formula  space group  system  functional  remark  result
Ca₂Ge₂Hf₄Ru₃  Cmmm, orthorhombic  -  ML-r2SCAN meta-GGA  -  C33 118 GPa
Cd₃K₄O₅  C2/c, monoclinic  evaluated at temperature T = 300 K  ML-r2SCAN meta-GGA  -  percent of heat-carrying phonon scattering due to four-phonon processes 17.3
Ag₄Pd₂Si₃  C2/m, monoclinic  -  ML-r2SCAN meta-GGA  -  R(450 nm) 52.0 %
Rh₂Ti₅V  I4/mmm, tetragonal  -  ML-r2SCAN meta-GGA  -  resistivity–mean free path product along the best axis 12.8 ×10⁻¹⁶ Ω m²
Ce₂MnSe₄  Pc, monoclinic  -  ML-r2SCAN meta-GGA  -  Young's modulus of elasticity 64 GPa
C9H14N3O10S3Tb  P-1  -  ML-HSE06 hybrid DFT  -  sub-gap reflectivity R 0.0641
La₂P₂Sb  I4/mmm, tetragonal  -  ML-r2SCAN meta-GGA  -  imaginary part of the dielectric constant due to interband transitions at 5 eV 9.9
Sc2SnPtSb2  Pm  -  ML-r2SCAN meta-GGA  -  mass per unit volume 7.46 g/cm3
AgAu₈Ca₇La₄  P3̄m1, trigonal  -  ML-r2SCAN meta-GGA  -  transverse sound velocity 1.44 km s⁻¹
BaMgS₂  Pnma, orthorhombic  -  ML-r2SCAN+rVV10 and r2SCAN  -  frequency ω of the strongest infrared-active mode 267 cm^-1
Al₂Au₆B  Fm3̄m, cubic  -  ML-r2SCAN meta-GGA  -  density of states at the Fermi level 0.280 per eV per atom
Ag₅BaPd₂Rh₂  Immm, orthorhombic  -  ML-r2SCAN meta-GGA  -  root-mean-square Fermi velocity 4.02 ×10⁵ m/s
Ga₂HgS₄  I4̄, tetragonal  (1 1 0) face  ML-r2SCAN meta-GGA  -  estimated E_gap at the surface 1.54 eV
CdSnF6  P-1  at 300 K  ML-r2SCAN meta-GGA  -  LTC along the c-axis 2.48 W/(m K)
Bi₂MnSe₄  Fd3̄m, cubic  -  ML-r2SCAN+rVV10  -  largest sphere-integrated spin magnetic moment 4.34 Bohr magnetons
Br₄PbV₂  Cmmm, orthorhombic  -  ML-r2SCAN with spin–orbit coupling  -  valence-band spin-splitting energy 0.00 meV
BCuHg₂Se₄  I4̄, tetragonal  evaluated at temperature T = 300 K  ML-r2SCAN meta-GGA  -  LTC along the c-axis 0.63 W/(m K)
Mg3Ga3NbSi2O14  P321  -  ML-r2SCAN+U and HSE06  -  sub-gap reflectivity R 0.079
PPd₂Zn₄  Fd3̄m, cubic  -  ML-r2SCAN meta-GGA  -  ratio of absorption cross-section to particle volume for a small sphere suspended in water at wavelengths of 700 to 1350 nm 4.83 μm²/μm³
LaN₃Zr  P1, triclinic  -  ML-r2SCAN meta-GGA  -  C66 71.6 GPa
amorphous As23Te73Se4  -  -  ML-r2SCAN+rVV10  a learned potential made the glass  average coordination number 2.4
BaF₄Pb₂SSrTe  P4mm, tetragonal  -  ML-r2SCAN+rVV10  -  electron mass parallel to the c-axis 2.02 m_0
AlBiO₈Ta₂  P3̄m1, trigonal  -  ML-r2SCAN meta-GGA  -  C13 88 GPa
Co₂Ge₃O₈  C2/m, monoclinic  evaluated at temperature T = 300 K  ML-r2SCAN+U  -  median group velocity v_g of the heat carriers 3.93 km s⁻¹